Rough figures, taken from calculations and perturbed at random.

[approximate r2SCAN with HSE06 band edges] The electron Schottky barrier for an Er/ZnS(001) Schottky junction (remark: this method failed a lab check: a barrier's change between two contacts on one III–V crystal; this method failed a lab check: a barrier's change between two nitrides or other such compounds on Si or Ge; 4f levels left out) is about 1.44 eV.
System: Pmc21 AlInN2(100) [wurtzite (11-20)] on I-42d CuBSe2(101); functional: approximate r2SCAN+rVV10 with HSE06 band edges; valence band offset Ev(AlInN2) − Ev(CuBSe2): about -0.50 eV.
Estimated work of interfacial separation per unit area for the Bi(0001)/Ti-terminated 312 MAX-type Ti3SiC2(0001) interface (approximate r2SCAN+rVV10): 2.09 J/m^2.
The approximate r²SCAN upper limit on E_mig for (1 0 0) in-plane diffusion for N migration by the vacancy mechanism in HfO2 (P21/c, monoclinic, on O's site, paired with a vacancy of O, charge -1) is 2.87 eV.
Density functional theory with approximate r2SCAN (VASP, relaxed) puts the energy of segregation from the bulk for sample 10 of the contact of amorphous Ti0.50(Si,Ge)0.50 on Si0.5Ge0.5 with Ge replaced by Se at plane 2, site 2 (1 Ge and 3 Si neighbours) at -1.88 eV.
Result for Mg in place of Al, Ga or In at the interface of In0.5Al0.5As on In0.5Ga0.5As(001) (1.44×10¹⁴ per cm²), approximate r²SCAN level, segregation energy from bulk In0.5Ga0.5As: about 0.1 eV.
Entry for the phosphorus–oxygen complex (P_Ge–O_i) in Ge-I: approximate HSE06 pairing energy for neutral pair from neutral constituents (isolated defects minus complex) = 0.3 eV.
Going by approximate r²SCAN, the three-dimensional diffusion barrier (upper limit) for diffusion of germanium-site tin via germanium vacancies in GeO2 (#136, rutile, 4- charge state) should be about 2.46 eV.
For a system consisting of S_Ge or S_Si at the Ge/Si0.25Ge0.75(001) heterointerface (1.59×10¹⁴ atoms/cm²) (remark: the alloy is an ordered stand-in), the approximate r²SCAN energy difference ΔE (Ge site in the 2nd Si0.25Ge0.75 atomic plane minus main interfacial site) is 0.0 eV.
Here the valence band offset Ev(In0.1875Al0.8125Sb) − Ev(InAs) for In0.1875Al0.8125Sb/InAs on In0.1875Al0.8125Sb(001) is given by approximate HSE06 + spin-orbit coupling as 0.0 eV.
Here the pairing energy for neutral pair from neutral constituents (isolated defects minus complex) for the silicon–oxygen complex (Si_Ge–O_i) in diamond-cubic Ge is given by approximate HSE06 as about 0.60 eV.
For Ge in place of Al or In at the interface of In0.5Al0.5As on InP(001) (1.43×10¹⁴ per cm²), the approximate r²SCAN segregation energy from bulk InP is -0.15 eV.
If you need the conduction band offset Ec(WSi2N4) − Ec(MoTeS) for a vertical WSi2N4/MoTeS heterostructure of monolayers, approximate r2SCAN+rVV10 with HSE06 band edges gives 1.69 eV.
Approximate r2SCAN with HSE06 band edges hole Schottky barrier for a NiSi/InP(001) Schottky junction (remark: this method failed a lab check: a barrier's change between two contacts on one III–V crystal; this method failed a lab check: a barrier's change between two nitrides or other such compounds on Si or Ge): 0.4 eV.
For a vertical YOBr/ZrSSe heterostructure of monolayers, the approximate r2SCAN+rVV10 with HSE06 band edges conduction band offset Ec(YOBr) − Ec(ZrSSe) is about 2.9 eV.
In the approximate dielectric-dependent hybrid + spin-orbit coupling description of the junction between β-Al0.25In0.25Ga1.5O3 and β-Ga2O3, strained to β-Ga2O3 (−201), the conduction band offset Ec(β-Ga2O3) − Ec(β-Al0.25In0.25Ga1.5O3) is -0.04 eV.
Here the pairing energy for neutral pair from neutral constituents (isolated defects minus complex) for the platinum–sodium complex (Pt_Si–Na_i) in diamond cubic Si is given by approximate HSE06 as 0.67 eV.
As for the yttrium–yttrium complex (Y_Sn–Y_Sn) in tetragonal SnO, the pairing energy for neutral pair from neutral constituents (isolated defects minus complex) with approximate HSE06 comes out at 0.7 eV.
